Estimates, from a fitted model

For each compound: ML-estimated cell parameter a [nm]; ML-estimated shear modulus [GPa]; ML-estimated bulk modulus K [gigapascals]; ML-estimated linear expansion coefficient [10⁻⁶/K]
rhombohedral Si2Bi3Sb3O14 (R-3m, #166) = 0.818 44 79 7.5
Sr3B2H12O12 (Ia-3d) = 0.892 25 47.9 20.4
HoCo4P2 (P42/mnm) = 0.810 90 172 11.3
CeCuSb (P63/mmc) = 0.4473 38 69 14.4
tetragonal intermetallic HoCu3.11Ga8.89 (I4/mmm, #139) = 0.789 50 94 17.4
hexagonal Mn3CoNb2O9 (manganese cobalt niobium oxide) (P63/mmc, #194) = 0.5287 57 152 8.9
trigonal Fe3O2 (iron oxide) (P-3m1, #164) = 0.4058 51 138 14.4
KEuHfO4 (P-421m) = 0.5421 54 107 9.6